Surrogate-model predictions

Within ML-estimated r2SCAN+rVV10, Ta (110) on MoO2 (010) (remark: this method has passed no lab check, and failed one on pairs that react) is found to have a W_sep of 3.9 J/m².
Im-3m Nb(110) on P-31m CdAs2O6(10-10) was studied in ML-estimated r2SCAN+rVV10 (remark: this method failed a lab check: work of separation), where its W_sep equals 4.8 J/m².
Within ML-estimated r2SCAN+rVV10, rhombohedral Cr2O3 (0001) covered by tetragonal TaRu (110) (remark: this method failed a lab check: work of separation) is found to have a W_sep of 3.2 J/m².
Fm-3m NiO(100) on R-3m Th3N4(0001) was studied in ML-estimated r2SCAN+rVV10, where its W_sep equals 1 J/m².
Within ML-estimated r2SCAN+rVV10, tetragonal WSi2 (110) covered by cubic CoSi2 (111) is found to have a W_sep of 3 J/m².
Within ML-estimated r2SCAN+rVV10, tetragonal TaRu (101) covered by monoclinic TaAs2 (10-1) is found to have a W_sep of 2.7 J/m².
cubic ZrMo2 (100) covered by tetragonal TaAs (001) was studied in ML-estimated r2SCAN+rVV10, where its W_sep equals 4.7 J/m².
Within ML-estimated r2SCAN+rVV10, rhombohedral RbSmO2 (0001) covered by orthorhombic Cu2GeTe3 (010) (remark: this method failed a lab check: work of separation) is found to have a W_sep of 0.4 J/m².
rhombohedral Pd20Te7 (11-20) covered by cubic Mo (111) was studied in ML-estimated r2SCAN+rVV10, where its W_sep equals 3.8 J/m².
monoclinic Ta2O5 (111) covered by cubic Ta (110) was studied in ML-estimated r2SCAN+rVV10 (remark: this method failed a lab check: work of separation), where its W_sep equals 2.6 J/m².
trigonal BiPO4 (0001) covered by cubic Co2FeGa (111) was studied in ML-estimated r2SCAN+rVV10 (remark: this method failed a lab check: work of separation), where its W_sep equals 1.5 J/m².
Within ML-estimated r2SCAN+rVV10, orthorhombic Sb2Se3 (100) covered by tetragonal TiAl (110) (remark: this method failed a lab check: work of separation) is found to have a W_sep of 1.6 J/m².
hexagonal Hf5Si3 (0001) covered by cubic YIr2 (111) was studied in ML-estimated r2SCAN+rVV10, where its W_sep equals 4.8 J/m².
Within ML-estimated r2SCAN+rVV10, cubic TiRu (111) covered by hexagonal PtSn (10-11) is found to have a W_sep of 3.9 J/m².
monoclinic GdNbO4 (110) covered by cubic NdPdBi (100) was studied in ML-estimated r2SCAN+rVV10, where its W_sep equals 1.3 J/m².
Within ML-estimated r2SCAN+rVV10, Pm-3m FeRh(110) on Fm-3m ZrO2(111) (remark: this method failed a lab check: work of separation) is found to have a W_sep of 1.4 J/m².
P4132 Nb3Al2C(100) on Im-3m W(100) was studied in ML-estimated r2SCAN+rVV10, where its W_sep equals 6.1 J/m².
monoclinic Y2Si2O7 (010) covered by cubic LaPb3 (100) was studied in ML-estimated r2SCAN+rVV10 (remark: this method failed a lab check: work of separation), where its W_sep equals 0.9 J/m².
Within ML-estimated r2SCAN+rVV10, TiSi2 (111) [Fddd] covered by cubic Pt (111) is found to have a W_sep of 4.1 J/m².
Within ML-estimated r2SCAN+rVV10, rhombohedral TeO3 (01-12) covered by cubic YZn (100) (remark: this method failed a lab check: work of separation) is found to have a W_sep of 9.3 J/m².
cubic SrSe (100) covered by cubic YPd3 (100) was studied in ML-estimated r2SCAN+rVV10 (remark: this method failed a lab check: work of separation), where its W_sep equals 1.3 J/m².
P4/mbm RbAlF4(001) on F-43m BN(100) was studied in ML-estimated r2SCAN+rVV10, where its W_sep equals 0.4 J/m².
Within ML-estimated r2SCAN+rVV10, tetragonal Pb2ZrTiO6 (110) [perovskite (100)] covered by tetragonal CoPt (001) (remark: this method failed a lab check: work of separation) is found to have a W_sep of 1.8 J/m².
Within ML-estimated r2SCAN+rVV10, tetragonal Cu2ZnSnS4 (001) covered by monoclinic ZrSe3 (001) is found to have a W_sep of 0.4 J/m².